Rough figures, taken from calculations and perturbed at random

## wurtzite GaN, substitutional O on the N site directly beside Mn at a site normally held by Ga
approximate HSE06 results
binding energy, neutral complex from neutral partners: 2.61 eV

## anatase TiO2, complex of substitutional F on the O sublattice and N in place of one O atom
approximate HSE06 results
binding energy (positive if they attract) (between neutral defects): 2.07 eV

## SiC, K_int(+1), 3C, unpaired electrons: 2
approximate r2SCAN results
remark: If the spin changes on the way, to 0 unpaired electrons, the barrier in r2SCAN could be as low as 1.42 eV; If the spin changes on the way, to 0 unpaired electrons, the barrier in HSE06 could be as low as 1.24 eV
rate-limiting migration barrier (in all three dimensions): 2.03 eV

## silicon, Al_Si + V_Si complex carrying total charge -1
approximate r2SCAN results
remark: In r2SCAN, at the lowest form, the triplet lies only +0.06 eV from the closed shell before it relaxes, and it has a path only in the smaller cell
diffusion barrier (in all three dimensions): 1.61 eV

## β-Ga2O3, complex of the Cl-on-O substitution and In occupying one Ga site at nearest-neighbour separation
approximate HSE06 results
charge-conserving binding energy for Cl_O(+1) + In_Ga(0) → Cl_O–In_Ga(+1): -0.69 eV

## wurtzite AlN, nearest-neighbor pair of Zn on the Al site and Y substituting for Al
approximate HSE06 results
+1/0 ionization level above the VBM: 0.52 eV

## zircon, ZrSiO4, P_Si-H_i complex
approximate HSE06 results
ε(0/-2) measured down from the conduction band edge: 1.03 eV

## fluorite CaF2, vacancy on the F sublattice paired with the V_F defect at nearest-neighbour distance
approximate HSE06 results
binding energy for all-neutral constituents: -0.3 eV

## zinc-blende ZnSe (F-43m), In on Zn's site next to a vacancy of Zn
approximate HSE06 results
binding energy (positive if they attract) (In_Zn(+1) + v_Zn(-1) → In_Zn–v_Zn(0)): 0.36 eV

## InP (F-43m), migration of interstitial N, zinc-blende, charge 0, unpaired electrons: 1
approximate r2SCAN results
remark: In r2SCAN, at the highest saddle, a mostly filled level lies 0.20 eV above the host's conduction edge, so with that method's gap the defect may not hold this charge there
kinetic barrier to long-range diffusion (in all three dimensions): 1.36 eV

## bixbyite In2O3, interstitial F adjacent to N at a site normally held by O
approximate HSE06 results
remark: N_O–F_i can rearrange into a lower defect; F_i can rearrange into a lower defect
pair binding energy for a Fermi level at the conduction band's bottom: -0.34 eV

## wurtzite ZnO, O vacancy beside Si replacing a Zn atom
approximate HSE06 results
remark: Si_Zn–v_O(+4) may not be converged
(+4/+2) level measured from the valence band maximum: 1.4 eV